A fitted model's guesses for possibly hypothetical materials (not simulated directly).

ML-HSE06 + SOC run on interface of InAlAs (68.75% In) with InAsP (56.25% P), coherently strained to (001)-oriented InP (remark: this method failed a lab check) finished: electron barrier from the first layer into the second = -0.17 eV
ML-r²SCAN+rVV10 run on Ag₆TaVS₈ [C2/c, #15], at 300 K finished: isotopically pure lattice thermal conductivity = 0.65 W/(m K)
ML-HSE06 run on Ra₄OI₆ [P6₃mc, #186] finished: electronic permittivity = 3.65
ML-r2SCAN run on BiAg₃Te₅ [P2/m, #10] finished: energy of formation = -0.06 eV per atom